LaZn4 on c-BN(110) by ML-r2SCAN with HSE06 band edges (remark: this method failed a lab check) → electron injection barrier 2.3 eV
V3Ge on top of aluminum nitride (000-1) by ML-r2SCAN with HSE06 band edges (remark: this method failed a lab check) → electron injection barrier 2.3 eV
molybdenum phosphide on top of germanium(110) by ML-r2SCAN with HSE06 band edges (remark: this method failed a lab check) → electron injection barrier 0.5 eV
Sc3CoC4 on top of germanium(001) by ML-r2SCAN with HSE06 band edges (remark: this method failed a lab check) → electron injection barrier 0.4 eV
Mo2N on AlAs(001) by ML-r2SCAN with HSE06 band edges (remark: this method failed a lab check) → electron injection barrier 1.0 eV
titanium carbide on top of silicon(001), with Ca segregated at the interface by ML-r2SCAN with HSE06 band edges (remark: this method failed a lab check) → electron injection barrier 0.2 eV
Cr3Ga on AlGaSb2(001) by ML-r2SCAN with HSE06 band edges (remark: this method failed a lab check) → electron injection barrier 0.5 eV
Au2Ga on top of silicon(001) by ML-r2SCAN with HSE06 band edges (remark: this method failed a lab check) → electron injection barrier 0.7 eV
V3Sn on top of zinc oxide (10-10) by ML-r2SCAN with HSE06 band edges (remark: this method failed a lab check) → electron injection barrier -0.2 eV
YB12 on GaAs(110) by ML-r2SCAN with HSE06 band edges (remark: this method failed a lab check) → electron injection barrier 0.4 eV
Nb4N5 on top of silicon(111) by ML-r2SCAN with HSE06 band edges (remark: this method failed a lab check) → electron injection barrier 0.5 eV
LaGa2 on top of Cd2SeTe(001) by ML-r2SCAN with HSE06 band edges (remark: this method failed a lab check) → electron injection barrier -0.3 eV
dititanium nitride on top of indium phosphide (110) by ML-r2SCAN with HSE06 band edges (remark: this method failed a lab check) → electron injection barrier 0.3 eV
Pt3Te4 on top of beryllium telluride (001) by ML-r2SCAN with HSE06 band edges (remark: this method failed a lab check) → electron injection barrier 2.2 eV
Mo3S4 on Si(001) by ML-r2SCAN with HSE06 band edges (remark: this method failed a lab check) → electron injection barrier 0.4 eV
YPd3 on top of SiGe(110) by ML-r2SCAN with HSE06 band edges (remark: this method failed a lab check) → electron injection barrier 0.7 eV